Estimates, from a fitted model

For each compound: ML-estimated band gap [eV]; ML-estimated room-temperature thermal conductivity [W/(cm K)]; ML-estimated bulk modulus B [GPa]; ML-estimated volume per atom [Å^3]; ML-estimated enthalpy of formation from the elements [eV/atom]
Al4LaKS8 is 3.56, 0.0108, 31.9, 23.3, -1.6
Ca0.1Ba0.9AgTeF is 2.35, 0.0092, 46.3, 24.4, -2.1
Bi2CoF8 is 3.59, 0.0093, 54, 13.95, -2.3
K3Mn2SbO6 is 2.54, 0.0226, 86, 14.15, -2.0
Cs1.6Rb0.4CoBr4 (Pnma) is 3.23, 0.0057, 13.3, 36.6, -1.5
KCeS1.8Te0.2 is 2.37, 0.0153, 40.8, 29.0, -2.1
RbPbBr0.1Cl2.9 is 3.11, 0.00393, 19.3, 32.1, -1.6
Ca2Zr0.03Si0.97GeN4 is 4.14, 0.063, 139, 12.61, -1.2
FeAgSe1.5S0.5 is 0.46, 0.0194, 45.4, 22.5, -0.31
CuScS2Se6 is 1.30, 0.0129, 28.8, 24.2, -0.54
MnSm3Cs9Te10 is 2.14, 0.0060, 16.3, 45.7, -1.4
Cs2KSb is 1.17, 0.0053, 13.9, 44.2, -0.54
Ce0.72Sm0.28O1.8 is 3.17, 0.052, 172, 14.02, -3.8
NbNa7As4 is 1.27, 0.0147, 26.5, 25.2, -0.59
Zn0.97Rb0.03In2Se4 is 1.86, 0.0240, 35.7, 27.0, -0.71
Li2H6RuO6 is 2.04, 0.0196, 44.3, 8.05, -1.3
CdMg2P2 is 1.77, 0.0283, 61, 20.3, -0.62
Ba2CoAg2Te2O2 is 1.29, 0.0111, 54, 21.7, -1.4
H1.94Au0.06 is 7.96, 0.0276, 2.63, 10.86, 0.20
Nd4Ge3Se12 is 1.52, 0.0087, 50, 25.6, -1.3
In5SrKO9 is 3.37, 0.0316, 131, 13.82, -2.1
SnS0.18Se0.82 is 0.89, 0.0109, 34.5, 26.2, -0.46
Ga4ZnAs4S is 1.62, 0.069, 74, 22.1, -0.52
Ni2P2PbO7 (P-1) is 3.77, 0.0272, 83, 11.71, -2.0